Predictions of a model fitted to DFT for real and hypothetical materials (not calculations).

crystal & method & remark & ideal work of separation (W$_{sep}$) [J m⁻²] \\
\hline
Fm-3m LiBr(110) on P42/mnm SnO2(110), fit 2 & ML-r2SCAN+rVV10 & this method failed a lab check & 0.80 \\
RuTe$_2$(100)/ScAlN$_2$(100) [wurtzite (11-20)], lattice match 2 & ML-r2SCAN+rVV10 & this method failed a lab check & 1.10 \\
cubic GaN(110)/InGaAs$_2$(100) [zincblende (110)] & ML-r2SCAN+rVV10 & this method failed a lab check & 1.15 \\
δ-NbN(100)/CoSn$_2$(110) & ML-r2SCAN+rVV10 & this method failed a lab check & 1.42 \\
CsBr(110)/BiNbO$_4$(010), lattice match 2 & ML-r2SCAN+rVV10 & this method failed a lab check & 0.41 \\
fcc Co(110)/InP(110) & ML-r2SCAN+rVV10 & this method failed a lab check & 2.79 \\
Pd$_2$Si(11$\bar{2}$1)/Hf$_2$N$_2$S(0001) & ML-r2SCAN+rVV10 & this method failed a lab check & 1.48 \\
Pmmn CrSBr(001) on R-3m SrCN2(11-20) & ML-r2SCAN+rVV10 & this method failed a lab check & 0.27 \\